Estimates, from a fitted model

Columns: ML-estimated volume per atom [Å³]; ML-estimated incompressibility [gigapascals]; ML-estimated formation enthalpy [eV/atom]; ML-estimated highest optical phonon frequency [cm⁻¹]; ML-estimated coefficient of thermal expansion [10⁻⁶/K]
KYbP2 24.9 44.1 -1.0 400 18.1
AsI5F6 26.2 11.3 -1.2 570 36.0
Na3AsH14SN10 10.36 17.7 -0.24 2900 29.6
B4MnYb 9.42 194 -0.60 920 8.5
Fe2BIr2 [Cmcm] 11.71 261 -0.24 540 8.7
Ti3YbC4 11.21 219 -0.79 730 8.7
Bi2Al2P8H2O27 12.25 58 -2.3 1600 10.6
CoBa2PO6 14.27 88 -2.7 1000 11.1
NbCr4I4S 24.7 30.7 -0.53 420 21.7
CsS2H2NO2 17.72 13.4 -0.9 2600 31.3
C4S4Br3N2O4 19.04 9.5 -0.17 2100 31.4
Si5I5ClH9N5O 20.3 12.0 -0.71 2600 25.0
Rb9Sr6C8O24F5 16.39 44.4 -2.5 1500 21.9
Cs4HgSe3.84Te0.16HO0.5 [P21/c] 35.4 15.1 -1.0 1000 28.8
Rb7SrTb2B15Se30 26.8 16.9 -0.75 830 21.2
Tb2Ba3P4O16 13.98 80 -3.3 1100 12.5